Estimates from a network trained on simulations for materials that may not exist.

Crystal; Space group; System; Theory; Energy to exchange two nearby atoms [eV]
PbNb2O6; R3m; Nb and Pb on each other's sites, charge: 0; ML-r2SCAN; 3.76
C5H6N4O; P21, no. 4; pair of C_H and H_C antisite defects, charge: 0; ML-r2SCAN; 1.00
Sr2SiO4; Pnma, no. 62; pair of Sr_Si and Si_Sr antisite defects, charge: 0; ML-r2SCAN; 6.02
CdTe; R-3m, no. 166; pair of Cd_Te and Te_Cd antisite defects, charge: 0; ML-r2SCAN+rVV10; 3.60